Approximate values from a learned model for real and hypothetical materials (not first-principles results).

compound & symmetry & theory & remark & estimated VBM–CBM gap [eV] \\
\hline
BiHf$_{15}$O$_{32}$ & Cmmm & ML-r2SCAN+U & - & 0.59 \\
W5TlAs2 & P63/mmc & ML-r2SCAN & - & 0.00 \\
Sc$_{6}$MnNi & Imm2 & ML-r2SCAN & - & 0.00 \\
CoNi12Ru2Rh9 & P1 & ML-r2SCAN & - & 0.00 \\
PrMnCrS$_{4}$ & P-1 & ML-r2SCAN+rVV10 & 4f levels left out & 0.59 \\
Ba$_{6}$Sr$_{3}$Ca$_{2}$ & C2/m & ML-r2SCAN & - & 0.00 \\
Sm$_{2}$V$_{2}$Ag & P6$_{3}$mc & ML-r2SCAN+rVV10 & 4f levels left out & 0.00 \\
La$_{2}$FeB$_{6}$ & Pbam & ML-r2SCAN & - & 0.00 \\
Mn$_{5}$Cr$_{7}$Co$_{7}$As$_{18}$ & Pnnm & ML-r2SCAN & - & 0.00 \\
Co$_{2}$CrSi$_{2}$ & P4/mbm & ML-r2SCAN & - & 0.00 \\
MgNi$_{12}$B$_{2}$Ir$_{3}$ & Fm-3m & ML-r2SCAN+rVV10 & - & 0.00 \\
PdZn & P6/mmm & ML-r2SCAN & - & 0.00 \\
Eu3Mg2Sb9 & Immm & ML-r2SCAN & - & 0.00 \\
Ga$_{8}$MoAs$_{7}$S$_{32}$ & I-4 & ML-r2SCAN+rVV10 & - & 0.73 \\
Hf$_{5}$AuBi$_{2}$ & Cmcm & ML-r2SCAN+rVV10 & - & 0.00 \\
CuGe2Au & P-42m & ML-r2SCAN & - & 0.00 \\